Machine-learning estimates, not calculations

tetragonal Mn2Au (001) grown on orthorhombic NiSi (001) by ML-estimated r2SCAN+rVV10 -> work of separation W_sep 3.62 J m⁻²
monoclinic TaSb2 (20-1) grown on orthorhombic Ag2SiO3 (011) by ML-estimated r2SCAN+rVV10 (remark: this method failed a lab check: work of separation) -> work of separation W_sep 1.29 J m⁻²